Machine-learning estimates for real and hypothetical materials (not simulated directly)

CaCd (Pm-3m), neutral vacant Ca site, in the calcium-rich limit; ML-DFT (r2SCAN); ΔEf 1.70 eV
P63/mmc NiSb(10-10) on R-3 ZnSnF6(01-12); ML-r²SCAN+rVV10 with HSE06 band edges (remark: this method failed a lab check); electron barrier height 0.24 eV